Estimates for ideal, clean interfaces

| Formula | Functional | Remark | Work of separation [J/m²] |
|---|---|---|---|
| P63/mmc Ru(0001) on P63/mmc NiAs(10-11) | ML-predicted r2SCAN+rVV10 | - | 3.39 |
| film of Ta2Ni(101) (I4/mcm) on Mo3Ge(100) (Pm-3n) | ML-predicted r2SCAN+rVV10 | - | 5.38 |
| Pbcn V2C(010) on R-3m MgAl2Se4(0001) | ML-predicted r2SCAN+rVV10 | this method failed a lab check: work of separation | 1.03 |
| film of V2AlC(0001) (P6_3/mmc) on TmIn3(100) (Pm-3m) | ML-predicted r2SCAN+rVV10 | - | 3.45 |
| film of UO3(110) (Pm-3m) on SnF4(001) (I4/mmm) | ML-predicted r2SCAN+rVV10 | - | 0.27 |
| film of ThGe(100) (Fm-3m) on K2O(110) (Fm-3m) | ML-predicted r2SCAN+rVV10 | this method failed a lab check: work of separation | 1.51 |
| I-42d AgAlSe2(110) on P42/mnm SnO2(100) | ML-predicted r2SCAN+rVV10 | - | 0.73 |
| film of CuAl2(211) (I4/mcm) on PtCoO2(0001) (R-3m) | ML-predicted r2SCAN+rVV10 | - | 6.03 |